1. K3AlPt2F10 in R-3c, at 300 K: ML-DFT (r2SCAN) isotopically pure κ<sub>ph</sub> 0.90 W/mK
2. Cd<sub>3</sub>Na<sub>2</sub>Se<sub>2</sub>S<sub>4</sub> in C2, 300 K: ML-r²SCAN+rVV10 isotopically pure κ<sub>ph</sub> 1.01 W/mK